YMg4Ag [Cmmm] by ML-DFT (r2SCAN) => resistivity ρ at 300 K 17.8 uOhm cm